Learned estimates of DFT results

AcBiYO2 in Cmcm | ML-DFT-r2SCAN | plasma frequency ωp: 4.18 eV
Pm-3m KMgF3(100) on P-3m1 MgBr2(0001) | ML-r²SCAN+rVV10 (remark: this method failed a lab check) | separation work: 0.25 J m⁻²
P-6m2 NbN(10-11) on Cmc21 Bi2SiO5(110) | ML-r²SCAN+rVV10 (remark: this method failed a lab check) | separation work: 3.12 J m⁻²
MnHfO3(100) surface in Pnma | ML-r²SCAN+U | surface energy: 1.34 J m⁻²
NaCrP2S6 in Fdd2, Si on Cr's site | ML-r²SCAN+rVV10 with HSE06 band edges (remark: further charges may be stable) | (0/+) charge transition level above the VBM: 1.76 eV
CHB in P4/nmm, Rh_C center | ML-r²SCAN with HSE06 band edges (remark: further charges may be stable) | (0/+) charge transition level above the VBM: 0.92 eV
Ag15Bi2SbTe15 in Ama2 | ML-DFT-r2SCAN | enthalpy of formation: -0.07 eV per atom
SiC in R3m, Ga_Si center, in the growth limit that most favours this defect | ML-r²SCAN with HSE06 band edges (remark: further charges may be stable) | formation energy ΔEf with the Fermi level at the center of the bandgap: 1.30 eV
Fe2Cu3(01-11) surface in P-3m1 | ML-DFT-r2SCAN | WF: 4.46 eV
Tl5Cu in P4/mmm | ML-DFT-r2SCAN | enthalpy of formation: 0.07 eV per atom
ScCoRu2 in I4/mmm, (116) surface | ML-r²SCAN+rVV10 | surface energy: 2.31 J m⁻²
Ge channel with an a-Nb0.8Zr0.2O2.4 dielectric | ML-r²SCAN with hybrid band edges (remark: a learned potential made the glass; this method failed a lab check) | conduction-edge offset (insulator relative to the semiconductor): 1.18 eV
Pb(001) on LaPO4(001) (monazite structure) | ML-r²SCAN+rVV10 with HSE06 band edges | Ec − EF at the interface: 3.02 eV
ZnBeSe2 in C2221, at 300 K | ML-r²SCAN+rVV10 | lattice thermal conductivity without isotope scattering: 16.7 W m⁻¹ K⁻¹
BaMgRu2Ge2 in P4mm | ML-DFT-r2SCAN | modulus of rigidity (G): 32.0 GPa
In0.875Ga0.125As0.625P0.375/GaAs0.5Sb0.5 on InP(110) | ML-HSE06 + SOC (remark: this method failed a lab check) | barrier height for holes going from the first layer to the second layer: -0.44 eV